Estimates, from a fitted model

# ML-estimated elastic constant c11 [gigapascals]; ML-estimated T_m [K]; ML-estimated shear modulus [GPa]; ML-estimated formation enthalpy per atom [eV atom⁻¹]
Zn2O: 119, 1158, 25, -1.0
Fe2.925Ca0.081Mg0.069Al1.9Si2.97Ge0.03O12: 303, 1720, 90, -2.8
Cs2InAgI6: 28.0, 732, 7.7, -1.1
VTi0.9Nb0.1O3: 319, 2052, 80, -2.9
Ag3SmF6: 87, 905, 13, -2.3
SrClI: 50, 975, 14, -2.4
Sc1.47Mn1.53: 124, 1525, 42, -0.17
Fm-3m Ir0.9Ru0.1: 574, 2531, 220, -0.01